Provenance: each value below was estimated by a machine-learned model emulating the named method, and none was calculated or measured. Some random noise has been added.

At the estimated r2SCAN level, the best-site segregation energy (interface minus semiconductor interior) for Ga on a host lattice site at an interface site in the amorphous Hf0.9Si0.1O1.45N0.36/SiGe(001) stack (remark: an idealized interface; a learned potential made the glass) is 0.6 eV.
Note that the estimated r2SCAN segregation energy per atom (most stable interface position minus a position inside the semiconductor) for one Bi atom in place of a host Si atom at the MoN/Si(001) interface (remark: an idealized interface) is about -0.7 eV.
Density functional theory with estimated r2SCAN puts the dopant segregation energy for an interface between Nb3Ge and Si(001) containing a single P atom replacing Si (remark: an idealized interface) at about -0.7 eV.
Q: What is the estimated r2SCAN minimum segregation energy (interface minus semiconductor interior, at the most favourable site) for a single C interstitial at the interface of Ge(111) with an overlayer of Pd2Ge (remark: an idealized interface)? A: -1.8 eV.
Based on estimated r2SCAN, the dopant segregation energy (best interface site relative to the semiconductor interior, negative if the interface is preferred) for substitutional N at the interface between Li and Si(001) (remark: an idealized interface) is estimated at -3.1 eV.
With estimated r2SCAN, the interfacial segregation energy (energy at the preferred interface site, taking the semiconductor interior as zero) for amorphous Zr0.8Sc0.2O1.9 on Ge(001) with the Mn_i defect at the interface (remark: an idealized interface; a learned potential made the glass) is -1.54 eV.
Within estimated r2SCAN, the segregation energy for substitutional Mg in the interfacial region of TiPt3/Si(110) (remark: an idealized interface) comes to -3.0 eV.
